Rough figures, taken from calculations and perturbed at random.

Property: highest saddle-point energy for solute jumps; system: diffusion of Zn-site Si via Zn vacancies in cubic ZnS (#216, zinc-blende, neutral charge state); approximate r²SCAN value: about 2.32 eV.
With approximate r²SCAN, the 3D migration energy barrier Em for In migration by the interstitial mechanism in SiGe (F-43m, ordered zinc-blende, charge +1) (remark: In r2SCAN the search met a form with two or more host atoms on other elements' sites, 1.3 eV under the path's top) is 1.19 eV.
Estimated energy per unit area to separate the interface into unrelaxed slabs for the VSe2/ML BiOBr junction (approximate r²SCAN+rVV10): 0.07 J/m^2.
The table lists the approximate r²SCAN work per unit area to separate the interface without relaxation for a crystalline Zr3ScC4/a-HfO2 gate stack, interfacial oxygen 7 nm⁻² (remark: a learned potential made the glass) as 2.6 J/m^2.
For the (F_O + Al_Ti) complex in tetragonal SrTiO3 (#140) (remark: sensitive to the host's soft mode; the perfect host can distort, which the reference lacks), the binding energy Eb (neutral defects, positive means attraction) expected from approximate HSE06 is about 3.0 eV.
This section concerns diffusion of Ti-site Ta via Ti vacancies in tetragonal TiO2 (#141, anatase, 3- charge state) (remark: The r2SCAN search in 96 sites also met a path whose top is at only about 2.3 eV), whose migration barrier along [1 0 0] in approximate r²SCAN is 2.54 eV.
In this work, the (+5/+2) transition level below the conduction band for the (Zr_In + C_O) complex in c-In2O3 (remark: the host may rearrange around C_O–Zr_In(+5); C_O–Zr_In(+5) may not be converged; C_O–Zr_In(+2) has rearranged away from the named sites) at the approximate HSE06 level is about 0.87 eV.
Estimated binding energy Eb (neutral defects, positive means attraction) for F on O's site next to F on O's site in rutile SnO2 (P42/mnm) (approximate HSE06): about -0.21 eV.
According to approximate r²SCAN (VASP, relaxed, k points: 4), the segregation energy relative to the bulk for boron replacing silicon at site 7, surrounded by 4 Ti, 2 Ge and 2 Si, in an amorphous Ti0.33(Si,Ge)0.67 film contacting Si0.5Ge0.5 (sample 4) equals -0.3 eV.
The approximate r²SCAN (Ansatz, on VASP's structure) result for the segregation energy relative to the bulk of the B-for-Si substitution at plane 5, site 2 (4-fold coordinated by Si) in a-Ti0.50Si0.50-on-Si contact sample 10 is about -0.2 eV.
In the case of Al on Sc's site next to N on O's site in cubic Sc2O3 (Ia-3), the lowest energy found relative to the nearest-neighbour configuration for defects 4.0 Å apart in charge state -1 from approximate r²SCAN is about -0.21 eV.
Approximate r²SCAN puts the grain boundary segregation free energy for Sn solute in Au at 500 K at about -0.44 eV.
As for BaCo on amorphous SiO2 (remark: a learned potential made the glass), the work per unit area to separate the interface without relaxation with approximate r²SCAN comes out at 2.59 J/m^2.
For interstitial Hf diffusion in cubic ZnSe (#216, zinc-blende, 4+ charge state) (remark: In r2SCAN a form with the displaced host atom further from the guest, or the host further rearranged, lies up to 0.1 eV below the lowest compact form), the approximate HSE06 3D migration energy barrier Em is about 0.7 eV.
When the interface between Ge and the Si(001) substrate is treated with approximate r²SCAN, the barrier height for electrons going from Si to Ge is 0.27 eV.
For reference, the approximate r²SCAN binding energy between a solute atom and a vacancy (positive if favourable) for Zr migration by the vacancy mechanism in Ni (Fm-3m, fcc, on Ni's site, paired with a vacancy of Ni) is 0.6 eV.
With approximate r²SCAN, the 3D migration energy barrier Em for interstitial S diffusion in hexagonal BeO (#186, wurtzite, 2- charge state) is about 3.41 eV.
In the case of the indium interstitial at site 3 (4 Ti, 3 Ge and 3 Si neighbours) in an amorphous Ti0.50(Si,Ge)0.50 contact layer on Si0.5Ge0.5 (sample 17), the segregation energy relative to the bulk from approximate r²SCAN (VASP, relaxed) is about -1.67 eV.
